Estimates from a network trained on simulations for materials that may not exist (not simulated directly):

| compound | symmetry | functional | birefringence value (Δn) at λ = 589 nm |
|---|---|---|---|
| NH4GeCl3 | Pna21 | ML-r2SCAN+rVV10 shifted to the HSE06 gap | 0.049 |
| Rb2SeSbS4 | P2/m, #10 | ML-r2SCAN+rVV10 shifted to the HSE06 gap | 0.91 |